These calculated values have been blurred a little, so none is exact

α-Al2O3 (R-3c), C on Al's site next to N on O's site
functional: approximate HSE
remark: C_Al–N_O(-6) can rearrange into a lower defect; C_Al–N_O(-6) has rearranged away from the named sites; some electrons of C_Al–N_O(-6) may be the host's own; C_Al–N_O(-6) may not be converged; the host may rearrange around C_Al–N_O(-6); the host may rearrange around C_Al(-3)
pair binding energy (> 0 is attractive) for C(Al)[-3] + N(O)[-1] + 2 e⁻ → (C(Al)–N(O))[-6]: -0.14 eV